Neither calculated nor measured, every value below is a machine-learned model's estimate of what the named method would find. Some random noise has been added.

According to surrogate r2SCAN+rVV10, the interfacial work of separation (both surfaces relaxed, impurity retained by the one that binds it more strongly) for Ni (111) on LaOBr (001) with Cr at an areal density of 12.8 nm^-2 between them (remark: this method failed a lab check: a work of adhesion's change between two substrates) equals 0.64 J/m2.
In the surrogate r²SCAN description of the CuZn (110)/baddeleyite-structured HfO2 (111) junction incorporating H at a coverage of 0.62 ML (remark: not checked against measurements), the relaxed work of adhesion is 0.7 J/m2.
Our surrogate r2SCAN+rVV10 estimate of the work of separation (relaxed, with the impurity staying on whichever surface gives the lower energy) for the Ni (111)/SnO2 (100) interface with 5.8e14 atoms/cm² of O (remark: this method failed a lab check: a work of adhesion's change between two substrates) is 1.2 J/m2.
For the Ir (111)/Pd2Si (0001) junction incorporating 8.3e14 C atoms per square centimetre (remark: this method has passed no lab check, and failed one on pairs that react), surrogate r2SCAN+rVV10 gives the relaxed work of adhesion as 2.61 J/m2.
The surrogate r²SCAN number for the relaxed separation work (lower of the values for leaving the impurity on the film or on the substrate) of Ag (111) in contact with PdCoO2 (01-12) across an interface containing Mn at 0.50 monolayer coverage (remark: not checked against measurements) is 1.7 J/m2.
The surrogate r²SCAN value of the relaxed interfacial work of separation for W (110) on PtSi (111) with H at 1/2 monolayer coverage between them (remark: not checked against measurements) is 2.3 J/m2.
Applied to Au (111) on NaF (001) with H at an areal density of 4.8 nm^-2 trapped beneath the film (remark: this method failed a lab check: a work of adhesion's change between two substrates), surrogate r2SCAN+rVV10 gives the work of separation (relaxed separated slabs minus the joined interface, per unit area, with the impurity on its preferred side) as 0.6 J/m2.
Q: What is the surrogate r²SCAN relaxed separation energy per unit area for Cu (111) on B-terminated TaB2 (0001) with 8.1e14 Mg atoms per square centimetre between them (remark: not checked against measurements)? A: about 2.1 J/m2.
Entry for the Au (001)/B-terminated NbB2 (0001) stack with 10.0 atoms of H per square nanometre between the layers (remark: not checked against measurements): surrogate r²SCAN separation energy per unit area (after relaxation, impurity kept on the side that minimizes the energy) = 0.63 J/m2.
For the Nb (110)/Mo2C (111) stack with Cl impurities at 4.1e14 cm⁻² between the layers (remark: not checked against measurements), we find the surrogate r²SCAN separation energy per unit area (after relaxation, impurity kept on the side that minimizes the energy) to be 1.4 J/m2.
Surrogate r²SCAN puts the relaxed film-substrate work of separation for a film of Li (110) on TaN-terminated Ta2N (-12-11) with O impurities at 7.8e14 cm⁻² at the interface (remark: not checked against measurements) at 2.0 J/m2.
